Estimated by a model fitted to DFT

3C-SiC in F-43m, As on Si's site next to Se on Si's site; ML-HSE06 hybrid DFT; association energy (EF at the VBM, positive means attraction): -0.96 eV
diamond cubic Si, Mn–Na defect pair (Mn_i–Na_Si); ML-estimated HSE06 hybrid DFT; association energy (neutral defects, positive means attraction): 2 eV
zinc-blende GaAs, Li–O defect pair (Li_i–O_As); surrogate HSE06 hybrid DFT; association energy ((O_As-Li_i)^0 formed from O_As^-1 + Li_i^+1, positive means attraction): 0.89 eV
α-quartz SiO2, Lu–Ga defect pair (Lu_Si–Ga_Si); ML-estimated HSE06 hybrid DFT; association energy ((Ga_Si-Lu_Si)^-1 formed from Ga_Si^-1 + Lu_Si^0, positive means attraction): 0.57 eV
monoclinic HfO2 in No. 14, Ti–Te defect pair (Ti_Hf–Te_O); surrogate HSE06 hybrid DFT; association energy (neutral defects, positive means attraction): 1.09 eV
β-Ga2O3 in C2/m, Ti on Ga's site next to Y on Ga's site; estimated HSE06 hybrid DFT; association energy (neutral defects, positive means attraction): 0.04 eV
α-Al2O3 in No. 167, Y–Hf defect pair (Y_Al–Hf_Al); ML-predicted HSE06 hybrid DFT; association energy (neutral defects, positive means attraction): 0.5 eV
diamond-cubic Ge in Fd-3m, Mo on Ge's site next to Mo on Ge's site; ML-HSE06 hybrid DFT; association energy ((Mo_Ge-Mo_Ge)^+1 formed from Mo_Ge^0 + Mo_Ge^+1, positive means attraction): 0.82 eV